## NaSb$_3$N$_4$ (space group P-3m1, no. 164)
ML-DFT-r2SCAN results
K$_0$: 52 GPa

## BaGa2O3S (space group Imm2)
ML-DFT-r2SCAN results
ion-clamped dielectric constant: 3.7

## tungsten(110) on rock salt-type potassium chloride (110)
ML-r2SCAN+rVV10 with HSE06 band edges results
electron barrier height: 2.1 eV

## Ba$_2$FeTaO$_6$ (space group Fm-3m, no. 225)
ML-r2SCAN+U results
modulus of rigidity: 98 GPa

## a-Mg$_{0.56}$Sn$_{0.44}$O$_{1.44}$
ML-r2SCAN+rVV10 results
remark: a learned potential made the glass
energy of formation: -2.3 eV per atom

## (0 1 0) Ag$_2$ZnSc$_2$S$_5$ surface (space group Cm, no. 8), from the bulk band edges
ML-DFT-r2SCAN results
E$_{vac}$ − E$_{VBM}$: 5.6 eV

## amorphous aluminum silicon oxynitride (Si/(Al+Si) = 0.26, N/(N+O) = 0.06)
an ML model of a learned potential results
mass density: 2.8 g/cc

## (1 -1 0) Gd$_2$Mg$_2$O$_5$ surface (space group P-1, no. 2)
ML-DFT-r2SCAN results
meta-GGA (r2SCAN) adsorption energy for *H: 0.7 eV